Neural-network predictions for materials that may not exist.

Gd8Hf3ZrO20 [P21/c] by ML-HSE06 hybrid DFT → static dielectric constant κ 20.9
Hf2 Li1 Na3 S6 [C2/m], P_S by an ML model of the study of a defect (r2SCAN, against HSE06's band edges) (remark: further charges may be stable) → energy of formation of the defect with the Fermi energy at the gap centre, in the growth limit that favours it 1.32 eV
Ru(0001) on AlF3(01−12) (rhombohedral trifluoride structure) by ML-r2SCAN+rVV10 with HSE06 band edges → electron barrier height 2.34 eV
Ga4 Mg1 Pt1 (021) surface [Cmcm] by ML-r2SCAN meta-GGA → vacuum work function 4.06 eV
O6 W1 Y2 [P2_12_12_1], V_O by ML-r2SCAN with HSE06 band edges (remark: further charges may be stable) → E(0/-1) - E_VBM 4.47 eV
Pt3Re on an a-ZrO2 substrate by ML-r2SCAN meta-GGA (remark: a learned potential made the glass; this method failed a lab check) → effective work function 4.83 eV
Ca1 O6 V2 [I4/mmm], Fe_Ca by ML-HSE06 hybrid DFT (remark: further charges may be stable) → E(+1/0) - E_VBM 1.53 eV
Cs1 K2 O4 Ta1 [I-42m] by ML-HSE06 hybrid DFT → high-frequency dielectric constant 2.55
Lu2 O2 Se1 [P-3m1] by ML-r2SCAN meta-GGA → average electron effective mass 0.55 m₀
As2 La1 Rh2 (112) surface [P4/nmm] by ML-r2SCAN+rVV10 → vacuum work function 4.00 eV
amorphous Si–Al–B–La–O (17.2 at.% Si, 11 at.% Al, 5.9 at.% B, 2.6 at.% La and 63.4 at.% O) by ML-r2SCAN+rVV10 (remark: a learned potential made the glass) → Young's modulus 69 GPa
InP0.9375As0.0625/Al0.25Ga0.75As0.625Sb0.375, pseudomorphic on GaAs(001) by ML-HSE06+SOC (remark: this method failed a lab check) → VBM of InAs0.0625P0.9375 relative to Al0.25Ga0.75As0.625Sb0.375 -0.67 eV